Surrogate-model predictions

At the ML-r²SCAN+rVV10 level, CoSi(110)/Cs2PbCl6(110) (remark: this method failed a lab check: work of separation) shows a work of separation W_sep of 0.9 J m⁻².
At the ML-r²SCAN+rVV10 level, RbNdSe2(10-14)/AgAlS2(110) shows a work of separation W_sep of 0.5 J m⁻².
At the ML-r²SCAN+rVV10 level, Hf2Si(211)/CuGaO2(01-12) (remark: this method failed a lab check: work of separation) shows a work of separation W_sep of 2.1 J m⁻².
At the ML-r²SCAN+rVV10 level, CsBr(110)/Tb2O2Te(103) shows a work of separation W_sep of 0.4 J m⁻².
According to ML-r²SCAN+rVV10, K(110) on HfO2(111) (baddeleyite structure) (remark: this method failed a lab check: a work of adhesion's change between two substrates) has a work of separation W_sep of 0.6 J m⁻².
According to ML-r²SCAN+rVV10, P6/mmm YSi2(10-10) on P42/mnm ZnSb2O6(100) (remark: this method failed a lab check: work of separation) has a work of separation W_sep of 2.7 J m⁻².
At the ML-r²SCAN+rVV10 level, Fm-3m Pb(111) on C2/m BaBiO3(111) (remark: this method failed a lab check: work of separation) shows a work of separation W_sep of 1.2 J m⁻².
According to ML-r²SCAN+rVV10, NbGa3(112)/RuAl(110) has a work of separation W_sep of 3.8 J m⁻².
At the ML-r²SCAN+rVV10 level, cubic TaN(100)/Ba4As2O(001) (remark: this method failed a lab check: work of separation) shows a work of separation W_sep of 1.2 J m⁻².
According to ML-r²SCAN+rVV10, Al(001) on MoN(10−10) (δ-MoN structure) (remark: this method has passed no lab check, and failed one on pairs that react) has a work of separation W_sep of 2.4 J m⁻².
At the ML-r²SCAN+rVV10 level, Pm-3m ZrRu(100) on I41/a CaZnF4(001) (remark: this method failed a lab check: work of separation) shows a work of separation W_sep of 2.5 J m⁻².
At the ML-r²SCAN+rVV10 level, Fm-3m BaF2(110) on P4/nmm LaCuOSe(100) shows a work of separation W_sep of 0.7 J m⁻².
According to ML-r²SCAN+rVV10, CoSi2(110)/zinc-blende BN(110) (remark: this method failed a lab check: work of separation) has a work of separation W_sep of 1.4 J m⁻².
At the ML-r²SCAN+rVV10 level, Fm-3m Au(100) on P42/ncm AuI(001) (remark: this method failed a lab check: work of separation) shows a work of separation W_sep of 0.5 J m⁻².
At the ML-r²SCAN+rVV10 level, Rh(111)/ZrTe3(001) shows a work of separation W_sep of 1.8 J m⁻².
According to ML-r²SCAN+rVV10, CuPd(110) on IrSi(011) (MnP structure) (remark: this method has passed no lab check, and failed one on pairs that react) has a work of separation W_sep of 3.3 J m⁻².